Estimates, from a fitted model

Columns: ML-estimated Debye characteristic temperature [K]; ML-estimated highest phonon frequency [cm-1]; ML-estimated bulk modulus K [GPa]
Al13 Pr3 Rh4: 408 385 110
Co2 Si4 Tb3 (C2/m, monoclinic): 399 390 110
Hf0.94Ti0.06Os2: 314 292 290
Mg$_{0.97}$Sr$_{0.03}$F$_2$: 593 528 100
B3 Ca1 Ir1 (I4mm, tetragonal): 479 982 170
GeS$_{0.15}$O$_{2.85}$: 411 1183 63
Li2 O7 Te2: 508 821 100
NaNi2O2: 413 578 90
ReN6: 223 2061 18
Ni3Al0.26Ga0.74: 423 316 180
Sm4AlSbS9: 276 432 62
DyNi0.592Pd0.148Sb1.9: 246 207 90
Cd7SnAs6: 199 209 56
As2 Cd1 Mg2 O2 Sr2: 320 434 68
Cr2 Li1 O4: 580 664 140
In$_{1.8}$Cu$_{0.08}$Se$_{2.92}$: 182 234 33
B1 N1 Ni1 Tm1: 465 969 190
Mg$_{2.98}$Hf$_{0.02}$Sb$_2$: 224 249 39
Au3 Nd2 Si5: 318 371 120
Cu4 Pd1 Sc1: 329 303 140
As2 Mn1 Ni2 O2 Sr2: 255 447 69
As5 Au6: 164 211 80
Nb$_{0.7}$O$_{0.3}$: 437 507 230
Dy1 Ni2 Si1: 344 346 120